ML estimates for real and hypothetical materials.

With ML-r2SCAN, we obtain for Pd5CuSi [C2/c] an energy width ΔE of the hyperbolic window of 0.000 eV.

Calculations on Mn4Si3 [I222, no. 23] with ML-r2SCAN yield an energy width ΔE of the hyperbolic window of 0.000 eV.

With ML-r2SCAN, we obtain for Y5Zn2In [I4/mcm, no. 140] an energy width ΔE of the hyperbolic window of 0.000 eV.

Calculations on TiCu7Ir5 [Imm2] with ML-r2SCAN yield an energy width ΔE of the hyperbolic window of 0.000 eV.

With ML-r2SCAN, we obtain for Pd8Sn2P [C2/m, no. 12] an energy width ΔE of the hyperbolic window of 0.000 eV.

Calculations on ZnGa6Ag3Rh2 [P3m1] with ML-r2SCAN yield an energy width ΔE of the hyperbolic window of 0.000 eV.

With ML-r2SCAN+rVV10, we obtain for Ba2Sr2Zn2HgPdPt4 [P1, no. 1] an energy width ΔE of the hyperbolic window of 0.000 eV.

With ML-r2SCAN, we obtain for V3B [Pnma] an energy width ΔE of the hyperbolic window of 0.000 eV.